Y2SnTe (space group I4_1/amd) | ML-r2SCAN+rVV10 | formation enthalpy -1.31 eV/atom
CsAu3Se2 (space group P-3m1) | ML-r2SCAN+rVV10 | electron band mass 0.38 m_e
Mg2P2Se6 (space group R-3), I atom occupying a Se lattice site (I_Se) | ML-HSE06 (remark: further charges may be stable) | acceptor ionization energy (0/−) 1.87 eV
ordered Mg0.5Zn0.5S (space group P-4m2) | ML-r²SCAN | predicted energy band gap 3.25 eV
Ag2ZnSnTe3S (space group Cm), (0 1 0) surface plane, from the bulk band edges | ML-HSE06 | ionization energy 5.57 eV
ClH4FePO4·H2O (space group Pc) | ML-r2SCAN+U+rVV10 and HSE06 | ion-clamped dielectric constant 2.46
CaTaF7 (space group P2_1/m) | ML-r²SCAN (remark: without LO-TO splitting) | highest-frequency Γ mode without LO–TO splitting 671 cm⁻¹
SrNdMnTaO6 (space group Pnma) | ML-r2SCAN+U | effective mass of holes 9.6 m_e
amorphous Al43Si33La24 oxynitride with 33% N | an ML model of a learned potential | mass per unit volume 3.97 g/cc
Cu2ReBr6 (space group Pnn2), Mo atom occupying a Re lattice site (Mo_Re), in the growth that favours it most | ML-r2SCAN+rVV10 with HSE06 band edges (remark: further charges may be stable) | defect formation energy with E_F halfway between the VBM and CBM 0.52 eV
CsFeGe2O6 (space group C2/c) | ML-r2SCAN+U | shear modulus 39.8 GPa
Tm3N2 (space group P-3m1), (0001) surface plane | ML-r2SCAN+rVV10 | work function φ 4.25 eV